Surrogate-model predictions

crystal, symmetry, system, functional, remark, result
cubic Y2O3, Ia-3, Ba_Y-Ba_Y pair, surrogate HSE06, -, association energy for Ba_Y(0) + Ba_Y(0) → Ba_Y–Ba_Y(0) 0.57 eV
β-Ga2O3, -, yttrium replacing a gallium atom beside gallium substituting for oxygen, surrogate HSE06, -, binding energy (Fermi level at the host's own trapped hole's level) 0.51 eV
"hafnon, HfSiO4", -, Mg_Si-Y_Si pair, estimated HSE06, shallow levels aren't counted, -2/-3 transition level relative to the CBM (downward) 4.98 eV
wurtzite AlN, -, complex of a La_Al substitution and Li on the Al site, ML-estimated HSE06, -, binding energy evaluated at mid-gap 0.27 eV
cubic BAs, -, Be_B-Mn_B pair, ML-HSE06, -, binding energy (positive if they attract) (between neutral defects) 0.26 eV
4H-SiC, P63mc, "extra, interstitial chromium atom next to an extra, interstitial nitrogen atom", ML-HSE06, shallow levels aren't counted, transition level above valence band (+2/+1) 0.52 eV
wurtzite GaN, -, nearest-neighbour pair of a single Co interstitial and Si on the Ga sublattice, ML-estimated HSE06, -, binding energy (positive if they attract) (Si_Ga(+1) + Co_i(+1) → Si_Ga–Co_i(+2)) -0.51 eV
2H-WS2, P63/mmc, nearest-neighbour pair of C substituting for S and an extra Li atom between lattice sites, ML-estimated HSE06, -, binding energy (positive if they attract) (C_S(-1) + Li_i(+1) → C_S–Li_i(0)) 0.89 eV
rutile SnO2, -, Nb on Sn's site next to interstitial Fe, surrogate HSE06, -, binding energy associated with Nb_Sn(+1) + Fe_i(+3) → Nb_Sn–Fe_i(+4) -0.95 eV
bixbyite Sc2O3, -, substitutional C on the O sublattice next to substitutional W on the Sc sublattice, ML-estimated HSE06, shallow levels aren't counted, location of ε(0/-1) above the valence band edge 3.93 eV
silicon, -, H_Si-Pd_Si complex, ML-estimated HSE06, shallow levels aren't counted, -1/-2 charge-state transition energy above the VBM 1.06 eV
monoclinic HfO2, -, O at an interstitial site with the Cu interstitial as its nearest neighbour, estimated HSE06, -, binding energy (positive if they attract) (Cu_i(+2) + O_i(+1) → Cu_i–O_i(+3)) -0.01 eV
hexagonal GeO2, -, Sr-on-Ge substitution with Fe at a site normally held by Ge as its nearest neighbour, ML-estimated HSE06, shallow levels aren't counted, ε(0/-1) above the valence band maximum 2.39 eV
"Hf0.5Zr0.5O2 in hafnia's polar orthorhombic form, with Hf and Zr in alternate (001) planes", -, Al_Zr-Cd_Zr pair, surrogate HSE06, shallow levels aren't counted, "+1/0 level, VBM-referenced 0.67 eV"
zinc-blende GaP, -, complex of one Li atom in an interstitial position and one Hf atom in place of a host Ga atom at nearest-neighbour separation, ML-estimated HSE06, shallow levels aren't counted, transition level for +2/0 relative to the VBM 2.11 eV
CdTe, -, "interstitially diffusing Si [0], zinc-blende", estimated r2SCAN, -, migration enthalpy 0.55 eV
hexagonal La2O3, -, complex of chlorine replacing an oxygen atom and a V_O vacancy, estimated HSE06, -, pair binding energy at total charge +3 0.15 eV
Y3Al5O12, Ia-3d, "interstitial Sn diffusion, garnet, charge +2", ML-predicted r2SCAN, -, migration enthalpy 1.02 eV
wurtzite ZnO, -, C_Zn-La_Zn pair, ML-predicted HSE06, -, charge-conserving binding energy for C_Zn(0) + La_Zn(+1) → C_Zn–La_Zn(+1) 0.84 eV
diamond-cubic Ge, Fd-3m, Bi on Ge's site next to interstitial Li, ML-estimated HSE06, -, Fermi-level-dependent binding energy at the conduction band's bottom 0.06 eV
diamond, -, N on C's site next to Si on C's site, ML-HSE06, -, binding energy (positive if they attract) (N_C(+1) + Si_C(0) → N_C–Si_C(+1)) 1.14 eV
hexagonal BN, -, V_B-Cu_i complex, ML-estimated HSE06, shallow levels aren't counted, -1/-2 level relative to the VBM 4.53 eV
α-quartz SiO2, -, substitutional Ge on the Si sublattice next to Si replacing an O atom, ML-predicted HSE06, -, Fermi-level-dependent binding energy at the valence band's top 3.11 eV
InGaZnO4, P2/m, "first-neighbour pair formed by Zr substituting for Ga and Sr occupying one Ga site, an ordered alloy", ML-HSE06, -, binding energy of the complex formed via Sr_Ga(0) + Zr_Ga(+1) → Sr_Ga–Zr_Ga(+1) 0.23 eV
fluorite CeO2, -, complex of sodium at a cerium site and a Nb_Ce substitution, surrogate HSE06, shallow levels aren't counted, energy of the 0/-2 transition above the valence band top 1.27 eV
α-Al2O3, R-3c, Sn_Al substitutional defect and Zn on the Al sublattice on neighbouring sites, estimated HSE06, shallow levels aren't counted, ε(+2/+1) − E_V 0.15 eV
YOF, R-3m, "vacancy-assisted W on Y sites (with V_Y) [0], rhombohedral", ML-estimated HSE06, -, activation energy for migration 3.57 eV
zinc-blende InP, -, C on P's site next to interstitial Cl, ML-predicted HSE06, -, binding energy (attraction positive) for C_P(-1) + Cl_i(+1) → C_P–Cl_i(0) 1.05 eV
monoclinic ZrO2, P21/c, C interstitial paired with an O_i interstitial, ML-estimated HSE06, shallow levels aren't counted, transition level above valence band (+2/0) 3.27 eV
fluorite CaF2, -, substitutional Na on the Ca site and N at a site normally held by F side by side, surrogate HSE06, -, fixed-charge binding energy (q = 0) 0.92 eV
sphalerite ZnSe, -, complex of C replacing a Se atom and Te substituting for Se, ML-HSE06, shallow levels aren't counted, transition level above valence band (-1/-2) 1.13 eV
2H-MoS2, P63/mmc, nearest-neighbor pair of a vacancy on the S site and Ca substituting for Mo, ML-estimated HSE06, -, defect-pair binding energy for Ca_Mo(0) + v_S(0) → Ca_Mo–v_S(0) 1.46 eV